CdSnAs2 [I-42d], temperature: 300; ML-r2SCAN; directionally averaged lattice thermal conductivity κ_l at 300 K for a monoisotopic composition (Peierls–Boltzmann equation, r2SCAN): 8.4 W/m·K
Li2Si13C13 [R3m], temperature: 300; ML-r2SCAN; directionally averaged lattice thermal conductivity κ_l at 300 K for a monoisotopic composition (Peierls–Boltzmann equation, r2SCAN): 103 W/m·K
MgAl2GeP4 [Pc], at 300 K; ML-r2SCAN; lattice thermal conductivity κ_pure of isotopically pure material: 29.7 W/m·K
Sr9Al2Sn4P12 [P-1], at 300 K; ML-r2SCAN+rVV10; lattice thermal conductivity κ_pure of isotopically pure material: 1.93 W/m·K